* In₀.₁₈₇₅Al₀.₇₅Ga₀.₀₆₂₅Sb/In₀.₈₁₂₅Al₀.₁₈₇₅As₀.₁₂₅P₀.₈₇₅ interface grown on GaSb(110): ML-HSE06+SOC (remark: this method failed a lab check) Ec(In₀.₈₁₂₅Al₀.₁₈₇₅As₀.₁₂₅P₀.₈₇₅) - Ec(In₀.₁₈₇₅Al₀.₇₅Ga₀.₀₆₂₅Sb) -0.93 eV
* In₀.₀₆₂₅Al₀.₁₂₅Ga₀.₈₁₂₅N/AlₓGa₁₋ₓN (x = 0.4375) interface grown on GaN(101̄0): ML-HSE06+SOC (remark: this method failed a lab check) Ec(Al₀.₄₃₇₅Ga₀.₅₆₂₅N) - Ec(In₀.₀₆₂₅Al₀.₁₂₅Ga₀.₈₁₂₅N) 0.46 eV
* GaAs₁₋ₓSbₓ (x = 0.8125)/AlAs interface grown on InAs(001): ML-HSE06+SOC (remark: this method failed a lab check) Ec(AlAs) - Ec(GaAs₀.₁₈₇₅Sb₀.₈₁₂₅) 0.05 eV
* Hg₀.₀₆₂₅Zn₀.₀₆₂₅Mg₀.₈₇₅Te/Hg₀.₃₇₅Cd₀.₆₂₅Se₀.₅₆₂₅Te₀.₄₃₇₅ interface grown on CdTe(001): ML-HSE06+SOC (remark: this method failed a lab check) Ec(Hg₀.₃₇₅Cd₀.₆₂₅Se₀.₅₆₂₅Te₀.₄₃₇₅) - Ec(Hg₀.₀₆₂₅Zn₀.₀₆₂₅Mg₀.₈₇₅Te) -1.58 eV